Surrogate-model predictions for possibly hypothetical materials (not first-principles results).

Compound, Theory, Interface energy [J/m²]
NbGa3 on top of BP(001), ML-r²SCAN, 1.5
"LaIr2 on top of Si(110), with segregated B", ML-r²SCAN, -0.1
SrSi on top of GaSb(110), ML-r²SCAN, -0.4
Mo3Si on top of AlGaN2(0001), ML-r²SCAN, 1.8